Machine-learned estimates follow: all values approximate what the named method would give, and none is a calculation or measurement. Some random noise has been added.

If ML-estimated HSE06 is used for Sr incorporated on the Al sublattice next to Nb incorporated on the Al sublattice in alpha-Al2O3 (R-3c), the resulting pairing energy (neutral defects, positive if bound) is 7.1 eV.
The ML-estimated r2SCAN+rVV10 result for the separation energy per unit area (after relaxation, impurity kept on the side that minimizes the energy) of Ta-terminated ε-Fe2N-structured Ta2N(0001) covered first with 5.0 oxygen atoms per square nanometre and then with In(101) (remark: this method has passed no lab check, and failed one on pairs that react) is 1.4 J/m2.
The ML-estimated HSE06 functional places the binding energy (positive if they attract) (between neutral defects) for the zinc–antimony complex (Zn<sub>i</sub>–Sb<sub>Ti</sub>) in tetragonal O<sub>3</sub>SrTi at -0.3 eV.
Based on ML-estimated HSE06, the pairing energy (neutral pair from neutral constituents, energy cost of separating the pair) for a C–vacancy defect pair (C_Ga–V_P) in GaP is estimated at 1.7 eV.
With exchange and correlation described by ML-estimated r2SCAN, the interface segregation energy (lowest-energy interface site minus semiconductor bulk site) for the gold interstitial located at the Si(111)/Y5Ge3 boundary (remark: an idealized interface) is -2.8 eV.
For Au(111) on Mo-terminated A15-structured Mo3Si(001) with 1.4e15 atoms/cm² of fluorine trapped beneath the film (remark: not checked against measurements), the relaxed interfacial work of separation expected from ML-estimated r2SCAN is 0.1 J/m2.
Going by ML-estimated HSE06, the binding energy (positive = bound) for neutral pair from neutral constituents for zirconium in an interstitial position complexed with a rhenium atom occupying a silicon lattice site in zinc-blende SiGe (an ordered alloy) should be about 2.2 eV.
ML-estimated HSE06 | substitutional bismuth next to substitutional magnesium in C (carbon) (Fd-3m, #227) | complex binding energy (neutral defects, positive = bound) | 7.6 eV
When the In(101)/C-terminated tungsten carbide-structured WC(0001) junction incorporating carbon at a dose of 3.0e14 cm^-2 (remark: not checked against measurements) is treated with ML-estimated r2SCAN, the relaxed work of separation (cost per unit area of detaching the film, with the impurity on the more favourable face) is 1.74 J/m2.
ML-estimated HSE06 puts the E_b (positive = bound) for neutral defects for interstitial F next to interstitial Sc in theta-Al2O3 (C2/m) at 5.8 eV.
For the pairing energy (isolated neutral defects minus neutral pair, positive if bound) for an extra oxygen atom on the monolayer directly beside one beryllium atom in place of a host Te atom in monolayer MoTe2, the ML-estimated HSE06 value is about 2.62 eV.
This section concerns a palladium interstitial neighboring lithium on the germanium site in zinc-blende SiGe (an ordered alloy), whose binding energy of the complex (positive = bound) for neutral defects in ML-estimated HSE06 is 3.65 eV.
